Source of all values: a machine-learned model estimating the named method's output, not calculations or measurements. Some random noise has been added.

Question: For the Au(111)-on-C49-type TiSi2(001) interface carrying C at a dose of 1.1e15 cm^-2 (remark: not checked against measurements), what is the work of adhesion (energy per area to part the interface into relaxed surfaces, leaving the impurity where the energy is lower) in surrogate r2SCAN? Answer: 1.5 J/m².
The surrogate r2SCAN+rVV10 prediction for the relaxed work of separation (impurity left on the energetically preferred surface) of Cu(111) bonded to MnP-type NiSi(011) with an amount of Cl equivalent to 0.21 ML in between (remark: this method has passed no lab check, and failed one on pairs that react) is 0.8 J/m².
Note on C substituting for Ge at the plane of contact between amorphous La2O3 and Ge(001) (remark: an idealized interface; a learned potential made the glass): segregation energy (dopant energy at the best interface site minus that inside the semiconductor) with surrogate r2SCAN is -1.5 eV.
For reference, the surrogate HSE06 pairwise binding energy for a pair of adjacent defects in bulk hexagonal BN comprising Ta at an interstitial site and one vanadium atom in place of a host B atom (remark: all defects neutral) is 1.9 eV.
The surrogate r2SCAN functional places the dopant segregation energy (best interface site relative to the semiconductor interior, negative if the interface is preferred) for Cl at an interstitial site sitting between the Zr3In film and the Si(001) surface (remark: an idealized interface) at about -4.9 eV.
In the case of Pd(111) on Hf-ended orthorhombic perovskite-type SrHfO3(101) with Cl at a dose of 6.8e14 cm^-2 trapped beneath the film (remark: not checked against measurements), the work of adhesion (energy per area to part the interface into relaxed surfaces, leaving the impurity where the energy is lower) from surrogate r2SCAN is about 0.4 J/m2.
Surrogate HSE06 predicts the interstitial-to-cluster binding energy for Hf at an interstitial site held at a dopant-vacancy complex of composition C2V in silicon (remark: all defects neutral) to be 5.5 eV.
The short answer is that the surrogate r2SCAN relaxed adhesion energy (work per area to split the interface, minimized over which surface keeps the impurity) for In(101)/tungsten carbide-type MoC(10-11) with 1.8e14 B atoms per square centimetre between film and substrate (remark: not checked against measurements) is 1.8 J/m².
Result for a single Al vacancy with Fe on the Al sublattice as its nearest neighbour in LaAlO3, surrogate HSE06 level, neutral-pair binding energy (positive when the pair is more stable than its separate neutral parts): 0.5 eV.
Evaluating the binding energy (drop in energy from two distant neutral defects to one neutral pair) for the 1NN complex of H occupying one O site with Ca occupying one In site in bixbyite In2O3 with surrogate HSE06 gives 1.41 eV.
The table lists the surrogate r2SCAN+rVV10 work of separation after relaxation for an overlayer of Rh(001) on MgGa2O4(001) (spinel structure) with 8.7 atoms of Ti per square nanometre at the buried interface (remark: this method failed a lab check: a work of adhesion's change between two substrates) as about 3.6 J/m².
Going by surrogate HSE06, the neutral-pair binding energy for a single Cr atom replacing C and a single Fe interstitial side by side in diamond should be 5.2 eV.
For the dopant-decorated vacancy MgV in silicon after capturing the Pd interstitial, we find the surrogate HSE06 trap binding energy (last interstitial only, all species neutral, positive if trapped) to be 2.9 eV.
Going by surrogate HSE06, the neutral-pair binding energy (positive when the pair is more stable than its separate neutral parts) for WS2 (P63/mmc) containing the Cl_i defect and a single vanadium atom replacing W as nearest neighbours should be 0.36 eV.
Here the interface segregation energy (lowest-energy interface site minus semiconductor bulk site) for an interface between K and Si(111) containing interstitial Nb (remark: an idealized interface) is given by surrogate r2SCAN as -1.45 eV.
Entry for the In-on-Si substitution at the buried interface of ReSi-covered Si(111) (remark: an idealized interface): surrogate r2SCAN minimum segregation energy (interface minus semiconductor interior, at the most favourable site) = about -1.13 eV.
